| Crystal | Space group | Functional | Result |
|---|---|---|---|
| rhombohedral RhV$_2$AlCa$_2$N$_2$ | R3, no. 146 | ML-r2SCAN meta-GGA | reflectance at 650 nm 52 % |
| cubic YNaCs$_2$Br$_6$ | Fm-3m, no. 225 | ML-r2SCAN meta-GGA | bandgap (r2SCAN, SOC not included) 4.8 eV |
| rhombohedral AlTiB$_2$O$_6$ | R-3, no. 148 | ML-r2SCAN+U and HSE06 | centre of the most intense infrared absorption band 1291 cm⁻¹ |
| orthorhombic Cr$_2$GeRh$_3$ | Pmmn, no. 59 | ML-r2SCAN meta-GGA | phonon cutoff frequency 283 cm⁻¹ |
| hexagonal CuTi$_6$P$_2$ | P-62m, no. 189 | ML-r2SCAN meta-GGA | rms electron group velocity at E$_F$ 2.6 ×10⁵ m/s |
| tetragonal Pd$_4$CoY$_5$ | P4/mmm, no. 123 | ML-r2SCAN meta-GGA | mean interband ε″ (800–2500 nm) 21 |
| orthorhombic Ir$_8$Cr$_4$Sc$_3$Hf$_9$ | Cmmm, no. 65 | ML-r2SCAN meta-GGA | cohesive energy E$_c$ 6.7 eV/atom |
| monoclinic C$_9$H$_{18}$Fe$_4$O$_5$ | P2$_1$, no. 4 | ML-r2SCAN+rVV10 shifted to the HSE06 gap | long-wavelength refractive-index anisotropy 0.07 |
| hexagonal Sr$_5$YFe$_5$Ge$_6$Pd$_2$ | P6$_3$/mmc, no. 194 | ML-r2SCAN meta-GGA | absorption cross section per unit volume of a small sphere in water from 400 to 700 nm 19 μm²/μm³ |
| cubic Ta$_3$I$_7$ | P2$_1$3, no. 198 | ML-r2SCAN+rVV10 | elastic stiffness C44 12 GPa |
| Y3Be4P2 | P-62m | ML-r2SCAN meta-GGA | rms electron group velocity at E$_F$ 4.4 ×10⁵ m/s |
| SrMnZnSi2 | P-42m | ML-r2SCAN meta-GGA | bulk modulus divided by modulus of rigidity 1.3 |